Formula & Space group & System & Functional & Defect formation energy [eV] \\
\hline
Li2LaIr2F13 & P3_1, trigonal & neutral vacancy on the lithium sublattice, Li-rich conditions & ML-DFT-r2SCAN & 4.85 \\
Rh4Zn3Al & Im-3m, cubic & neutral vacancy on the rhodium sublattice, Rh-rich conditions & ML-r²SCAN+rVV10 & 1.82 \\
As2Te2Se & R-3m, rhombohedral & neutral vacancy on the tellurium sublattice, Te-rich conditions & ML-DFT-r2SCAN & 1.30 \\
SrFeIn4 & Cmcm, orthorhombic & neutral vacancy on the iron sublattice, Fe-rich conditions & ML-DFT-r2SCAN & 0.03 \\
LiGa6Te3P5 & P-3m1, trigonal & neutral vacancy on the tellurium sublattice, Te-rich conditions & ML-DFT-r2SCAN & 1.31 \\
Ti2AlN MAX phase & - & neutral vacancy on the nitrogen sublattice, N-rich conditions & ML-DFT-r2SCAN & 5.04 \\
Ca2Y2O5 & P-3, trigonal & neutral vacancy on the calcium sublattice, Ca-rich conditions & ML-r²SCAN+U & 8.76 \\
Ca2MgN2 & I4/mmm, tetragonal & neutral vacancy on the nitrogen sublattice, N-rich conditions & ML-DFT-r2SCAN & 2.31 \\
Ba3GeTeSe4 & I4/mcm, tetragonal & neutral vacancy on the tellurium sublattice, Te-rich conditions & ML-DFT-r2SCAN & 1.80 \\
V2GdN & P6_3/mmc, hexagonal & neutral vacancy on the nitrogen sublattice, N-rich conditions & ML-DFT-r2SCAN & 4.40 \\
CdAlSbS & R3m, rhombohedral & neutral vacancy on the sulfur sublattice, S-rich conditions & ML-r²SCAN+rVV10 & 3.49 \\
Mn4ScN5 & R-3m, rhombohedral & neutral vacancy on the nitrogen sublattice, N-rich conditions & ML-DFT-r2SCAN & 0.55 \\
Cs2CdGeTe4 & I-4, tetragonal & neutral vacancy on the tellurium sublattice, Te-rich conditions & ML-DFT-r2SCAN & 1.34 \\
CuSn4 & Im-3m, cubic & neutral vacancy on the copper sublattice, Cu-rich conditions & ML-DFT-r2SCAN & 0.10 \\
K3(TeO3)I & P3 & neutral K vacancy, K-rich & ML-DFT-r2SCAN & 4.43 \\
zinc tin diphosphide & I-42d, tetragonal & neutral vacancy on the zinc sublattice, Zn-rich conditions & ML-r²SCAN+rVV10 & 3.32 \\
Mn5Si3O12 & I41/acd & neutral O vacancy, O-rich & ML-r²SCAN+U & 4.53 \\
Li4Mg4Ir3O11 & Cmce & neutral Ir vacancy, Ir-rich & ML-DFT-r2SCAN & 0.58 \\
SrYAgTe3 & Cmcm, orthorhombic & neutral vacancy on the tellurium sublattice, Te-rich conditions & ML-DFT-r2SCAN & 2.49 \\
Na24Hf12AsN23 & P31m, trigonal & neutral vacancy on the nitrogen sublattice, N-rich conditions & ML-DFT-r2SCAN & 3.12 \\
K2MnP2O7 & P-42_1m, tetragonal & neutral vacancy on the oxygen sublattice, O-rich conditions & ML-r²SCAN+U & 4.55 \\
Cu3SeS & P63mc & neutral Cu vacancy, Cu-rich & ML-DFT-r2SCAN & 0.50 \\
Li6Nd(BO3)3 & P21/c & neutral O vacancy, O-rich & ML-DFT-r2SCAN & 6.40 \\
SrNi2Al9 & P6/mmm & neutral Ni vacancy, Ni-rich & ML-DFT-r2SCAN & 2.17 \\
MgBaSe2 & P-4m2, tetragonal & neutral vacancy on the magnesium sublattice, Mg-rich conditions & ML-r²SCAN+rVV10 & 4.82 \\
Rb2Ag2PuTe4 & C2/m & neutral Pu vacancy, Pu-rich & ML-DFT-r2SCAN & 5.27 \\
Y5Co5Ge5B2 & P3, trigonal & neutral vacancy on the boron sublattice, B-rich conditions & ML-DFT-r2SCAN & 1.54 \\
BeZnGa2N2O2 & P3m1, trigonal & neutral vacancy on the zinc sublattice, Zn-rich conditions & ML-DFT-r2SCAN & 4.05 \\
SrCdAs2 & Pnma & neutral Sr vacancy, Sr-rich & ML-DFT-r2SCAN & 4.11 \\
Tl2SnTe3 & Pnma, orthorhombic & neutral vacancy on the thallium sublattice, Tl-rich conditions & ML-DFT-r2SCAN & 1.17 \\
LaCe2CuN4 & Cmcm, orthorhombic & neutral vacancy on the cerium sublattice, Ce-rich conditions & ML-DFT-r2SCAN & 7.36 \\
HfMg2Fe9 & R-3m & neutral Fe vacancy, Fe-rich & ML-DFT-r2SCAN & 1.73 \\